Machine-learning estimates, not calculations

A Si atom occupying a N site paired with Sn replacing a Ga atom in wurtzite GaN was studied in estimated HSE06, where its stabilization energy of the pair in Si_N(+3) + Sn_Ga(+1) → Si_N–Sn_Ga(+4) equals -0.71 eV.
The Lu_Hf-Mg_Hf complex in HfO2 (space group Pca21) was studied in ML-estimated HSE06, where its binding energy (positive if they attract) (Lu_Hf(-1) + Mg_Hf(+1) → Lu_Hf–Mg_Hf(0)) equals 0.85 eV.
The Sn-on-Zr substitution paired with a single Si atom replacing Zr at nearest-neighbour distance in monoclinic ZrO2 was studied in surrogate HSE06, where its defect-pair binding energy for Si_Zr(0) + Sn_Zr(0) → Si_Zr–Sn_Zr(0) equals 0.31 eV.
Al on Zn's site next to interstitial Li in wurtzite ZnO was studied in ML-HSE06, where its binding energy (positive if they attract) (Fermi level at the conduction band's bottom) equals -0.59 eV.
Interstitial Be next to interstitial C in beta-Ga2O3 (space group C2/m) was studied in estimated HSE06, where its binding energy, neutral complex from neutral partners equals 1.26 eV.
Within estimated HSE06, the first-neighbour pair formed by an extra Mn atom between lattice sites and a single Sn atom replacing B in bulk hexagonal BN is found to have a binding energy of the pair in charge state +3 of -1.6 eV.
Within ML-estimated HSE06, the Ag-on-Al substitution with N at a site normally held by O as its nearest neighbour in theta-Al2O3 is found to have a binding energy associated with Ag_Al(-2) + N_O(-1) → Ag_Al–N_O(-3) of -1.3 eV.
Within ML-HSE06, the P_O-Ta_Hf complex in HfZrO4 (space group Pc) (an ordered alloy) is found to have a binding energy of the complex formed via P_O(+1) + Ta_Hf(+1) → P_O–Ta_Hf(+2) of 0.28 eV.
Within estimated HSE06, an interstitial Li atom and the Se_Si substitutional defect side by side in diamond cubic Si is found to have a neutral complex dissociation energy of 0.54 eV.
The S_O-C_i complex in α-quartz SiO2 was studied in surrogate HSE06, where its binding energy evaluated at the conduction band's bottom equals 0.99 eV.
The La_Al-Si_Al complex in wurtzite AlN was studied in surrogate HSE06, where its reaction energy gain for La_Al(0) + Si_Al(+1) → La_Al–Si_Al(+1) equals 0.22 eV.
Ba on the In site paired with an In vacancy in bixbyite In2O3 was studied in ML-estimated HSE06, where its reaction energy gain for Ba_In(-1) + v_In(0) → Ba_In–v_In(-1) equals 1.36 eV.
The Ge-on-C substitution next to Si substituting for C in 4H-SiC was studied in ML-HSE06, where its equilibrium binding energy at mid-gap equals -0.14 eV.